Paired W-on-Ca and Ca-on-W antisites in monoclinic CaWO4 in P21/c, No. 14 (charge: 0) was studied in ML-r²SCAN, where its E_f (close antisite pair) equals 3.95 eV.